Estimates for ideal, clean interfaces

estimated r2SCAN+rVV10 run on Pna21 ZnCl2(010) on F-43m TiPtSn(110) finished: ideal work of separation = 1.2 J/m²
estimated r2SCAN+rVV10 run on TiSi2-type RuAl2 (001) covered by fcc Pt (100) (remark: this method failed a lab check: work of separation) finished: ideal work of separation = 4.5 J/m²
estimated r2SCAN+rVV10 run on Fd-3m LiGa(100) on Fm-3m Rh(100) finished: ideal work of separation = 3.8 J/m²
estimated r2SCAN+rVV10 run on pyrite-type RuSe2 (100) covered by defect chalcopyrite ZnAl2Te4 (100) finished: ideal work of separation = 0.6 J/m²
estimated r2SCAN+rVV10 run on cubic ScPt3 (100) covered by tetragonal Y2BiO2 (001) finished: ideal work of separation = 3.6 J/m²
estimated r2SCAN+rVV10 run on Ccce AuSn4(010) on I4/mcm RbN3(001) (remark: this method failed a lab check: work of separation) finished: ideal work of separation = 0.4 J/m²
estimated r2SCAN+rVV10 run on cubic SiGe (110) covered by rhombohedral LaCuO3 (01-12) (remark: this method failed a lab check: work of separation) finished: ideal work of separation = 4 J/m²
estimated r2SCAN+rVV10 run on tetragonal Ti4O5 (001) covered by monoclinic NbAs2 (20-1) finished: ideal work of separation = 2.2 J/m²
estimated r2SCAN+rVV10 run on rhombohedral CdCN2 (01-12) covered by tetragonal Mo2B (001) (remark: this method failed a lab check: work of separation) finished: ideal work of separation = 2.1 J/m²
estimated r2SCAN+rVV10 run on delafossite PtCoO2 (01-12) covered by tetragonal Ti2N (210) finished: ideal work of separation = 4 J/m²
estimated r2SCAN+rVV10 run on cubic Cs2PbCl6 (110) covered by cubic Ir (110) (remark: this method failed a lab check: work of separation) finished: ideal work of separation = 1.4 J/m²
estimated r2SCAN+rVV10 run on α-NdB3O6 (10-1) covered by orthorhombic SrSnO3 (101) finished: ideal work of separation = 1.4 J/m²
estimated r2SCAN+rVV10 run on hexagonal BaAg5 (0001) covered by C40 TaGe2 (0001) finished: ideal work of separation = 2 J/m²
estimated r2SCAN+rVV10 run on Pm-3m SrHg(100) on I-42d CuAlTe2(001) (remark: this method failed a lab check: work of separation) finished: ideal work of separation = 1.4 J/m²
estimated r2SCAN+rVV10 run on V2C (111)–Ca (001) interface (remark: this method has passed no lab check, and failed one on pairs that react) finished: ideal work of separation = 2.1 J/m²
estimated r2SCAN+rVV10 run on trigonal La2O2S (0001) covered by cubic LaNi2 (100) (remark: this method failed a lab check: work of separation) finished: ideal work of separation = 1.3 J/m²
estimated r2SCAN+rVV10 run on MgB2 (10−11)–Fe (110) interface (remark: this method has passed no lab check, and failed one on pairs that react) finished: ideal work of separation = 4 J/m²
estimated r2SCAN+rVV10 run on cubic AgBr (100) covered by tetragonal W2B (001) (remark: this method failed a lab check: work of separation) finished: ideal work of separation = 1.9 J/m²
estimated r2SCAN+rVV10 run on Fm-3m HfN(100) on Pm-3m VRh3(100) finished: ideal work of separation = 3.7 J/m²
estimated r2SCAN+rVV10 run on ε-TaN-type TaN (11−20)–Mg (0001) interface (remark: this method has passed no lab check, and failed one on pairs that react) finished: ideal work of separation = 2 J/m²
estimated r2SCAN+rVV10 run on C54-type TiSi2 (010)–Fe (110) interface (remark: this method has passed no lab check, and failed one on pairs that react) finished: ideal work of separation = 4.1 J/m²
estimated r2SCAN+rVV10 run on WC-type MoP (0001) covered by orthorhombic V3B4 (001) finished: ideal work of separation = 5.4 J/m²
estimated r2SCAN+rVV10 run on fcc Al (111) covered by tetragonal Nb21S8 (110) finished: ideal work of separation = 3.7 J/m²
estimated r2SCAN+rVV10 run on P-3m1 SnS2(0001) on P63/m Sr3GaN3(0001) finished: ideal work of separation = 0.6 J/m²